| formula | symmetry | method | λ × ρ_0 [×10⁻¹⁶ Ω m²] |
|---|---|---|---|
| BaPdPt2 | P3m1 | ML-r2SCAN meta-GGA | 16.7 |
| U8Co7Ge4Ir | P2_1/c | ML-r2SCAN meta-GGA | 36.0 |
| NiCa2HfSe5 | Cmc21 | ML-r2SCAN meta-GGA | 226 |
| PdUZr3 | Pnma | ML-r2SCAN meta-GGA | 24.1 |
| Zr6AlGe | P-6m2 | ML-r2SCAN meta-GGA | 22.1 |
| MgRh6Al4 | P-6m2 | ML-r2SCAN meta-GGA | 16.2 |
| Ca5C2 | C2/c | ML-r2SCAN meta-GGA | 49.3 |
| ScGa2In | Fm-3m | ML-r2SCAN meta-GGA | 9.9 |
| Cu9Al3Ge | P63/m | ML-r2SCAN meta-GGA | 13.4 |
| Ni8P | I4/mmm | ML-r2SCAN meta-GGA | 8.1 |
| Ba2Ge7Ca | P-4m2 | ML-r2SCAN meta-GGA | 23.1 |
| Y3PtGa3Si2 | P-62m | ML-r2SCAN meta-GGA | 21.6 |